Machine-learning estimates, not calculations

Crystal  Functional  Remark  Work of separation [J/m²]
ScPtSb (110) [F-43m] grown on BPO4 (100) [I-4]  surrogate r2SCAN+rVV10  -  1.03
Fm-3m NiSi2(111) on P4/mmm MnIr(112)  surrogate r2SCAN+rVV10  -  3.64
YGe (001) [Cmcm] grown on InTe (100) [Fm-3m]  surrogate r2SCAN+rVV10  -  1.06
Ca2Si (100) [Pnma] grown on HfS3 (001) [P21/m]  surrogate r2SCAN+rVV10  -  1.16
TiAl (001) [P4/mmm] grown on BaAl2O4 (0001) [P6322]  surrogate r2SCAN+rVV10  this method failed a lab check: work of separation  2.06
Cmcm YGe(010) on Fm-3m KH(110)  surrogate r2SCAN+rVV10  this method failed a lab check: work of separation  0.79
Ru (10-11) [P63/mmc] grown on CaMoO4 (001) [I41/a]  surrogate r2SCAN+rVV10  this method failed a lab check: work of separation  1.51
C2/m Ni3Sn4(100) on Cmc21 Bi2GeO5(100)  surrogate r2SCAN+rVV10  this method failed a lab check: work of separation  1.26